README: all listed values are machine-learned estimates of what the stated method would give and should not be cited as calculations or measurements. Some random noise has been added.

The relaxed separation energy per unit area for the CuZn(110)/Pd2Si(10-11) interface with carbon at a coverage of 0.21 ML (remark: not checked against measurements), according to ML-predicted r²SCAN, is 2.27 J/m^2.
We report the ML-predicted HSE06 E_bind (positive = bound) for neutral pair from neutral constituents for the (Li_{Ge} + Sn_{Ge}) complex in diamond-cubic germanium (#227) as 0.61 eV.
ML-predicted r2SCAN+rVV10 relaxed separation work for the Ru(0001)/Nb2O5(111) stack with oxygen at a dose of 1.4e15 cm^-2 between the layers (remark: this method failed a lab check: a work of adhesion's change between two substrates): about 0.5 J/m^2.
Here the interface segregation energy (referenced to the dopant inside the semiconductor, negative if the best interface site attracts it) for interstitial cobalt at the plane of contact between NiGe and Si(111) (remark: an idealized interface) is given by ML-predicted r²SCAN as -2.5 eV.
If you need the dopant segregation energy (positive if the dopant prefers the semiconductor interior to every interface site) for TiB2 on Si(111) with a single gold interstitial at the interface (remark: an idealized interface), ML-predicted r²SCAN gives -1.6 eV.
Going by ML-predicted HSE06, the complex binding energy (energy cost of separating the pair) for neutral pair from neutral constituents for Be on Al's site next to N on O's site in theta-Al2O3 (C2/m) should be 1.1 eV.
With exchange and correlation described by ML-predicted HSE06, the trapping energy (energy released when the neutral cluster binds one more neutral interstitial) for an extra hydrogen atom between lattice sites bound to the SeV complex in diamond cubic Si (Fd$\bar{3}$m) is about 2.4 eV.
The value we adopt for the ML-predicted r2SCAN+rVV10 interfacial work of separation (both surfaces relaxed, impurity retained by the one that binds it more strongly) of the Ta(110)/HfC(001) interface with carbon at an areal density of 8.4 nm^-2 (remark: this method has passed no lab check, and failed one on pairs that react) is 3.3 J/m^2.
In the ML-predicted r²SCAN description of K(110) deposited over chlorine at a coverage of 2.50 ML on Ta-ended tungsten carbide-structured TaN(0001) (remark: not checked against measurements), the relaxed work of separation (impurity left on the energetically preferred surface) is 0.0 J/m^2.
Based on ML-predicted r²SCAN, the dopant segregation energy (positive if the dopant prefers the semiconductor interior to every interface site) for the tungsten interstitial at the buried interface of Sn (white tin)-covered Si(111) (remark: an idealized interface) is estimated at about -1.3 eV.
[ML-predicted HSE06] The binding energy Eb (neutral pair from neutral constituents, positive means attraction) for Cr on the Sr site neighboring Sb on the O site in antiferrodistortive strontium titanium oxide is about 5.2 eV.
Going by ML-predicted HSE06, the binding energy (neutral defects, positive if bound) for Zr on Si's site next to interstitial Sc in diamond cubic Si (Fd-3m) should be 1.43 eV.
Here the work of separation after relaxation for the La(001)-on-La2O3(0001) interface carrying boron at an areal density of 7.5 nm^-2 (remark: this method failed a lab check: a work of adhesion's change between two substrates) is given by ML-predicted r2SCAN+rVV10 as about 1.0 J/m^2.
Density functional theory with ML-predicted r²SCAN puts the bulk-to-interface transfer energy (dopant energy at the best interface site minus that in the semiconductor) for the Al/Si(110) interface with boron on the Si sublattice (remark: an idealized interface) at about -0.9 eV.
For the binding energy (positive if they attract) (between neutral defects) of a defect pair of a Mn interstitial and a Pt interstitial in rutile titanium dioxide (P42/mnm, tetragonal), ML-predicted HSE06 yields -0.44 eV.
The predicted total neutral-cluster binding energy for the vacancy-dopant cluster AsSe2V in diamond cubic Si (Fd-3m), using ML-predicted HSE06, is 7.3 eV.
Note that the ML-predicted r²SCAN segregation energy per dopant atom for sodium at an interstitial site at the boundary between Si(001) and a film of LaC2 (remark: an idealized interface) is -0.40 eV.
